Estimated by a model fitted to DFT

Task: estimate the estimated HSE06 result for a nearest-neighbor pair of a N atom at an interstitial site and a P atom occupying an O site in monoclinic HfO2 (P21/c).
Answer: binding energy (positive if they attract) (Fermi level at the conduction band's bottom) -0.34 eV